Estimates, from a fitted model

# ML-estimated elastic constant C13 [GPa]; ML-estimated bulk modulus K [gigapascals]; ML-estimated enthalpy of formation [eV atom⁻¹]; ML-estimated thermal conductivity [W/(cm K)]; ML-estimated Debye θ [K]
B1 Cr3 O14 Si2 Ti2: 115, 153, -2.83, 0.0340, 656
Ba2 Ni1 O7 Si2: 67, 96, -3.01, 0.0275, 426
Fe6 Mo6 N14 Re3: 152, 286, -0.37, 0.198, 518
Ba3 Br6 Ga6 O13 Sr4: 36.5, 55, -2.58, 0.0162, 278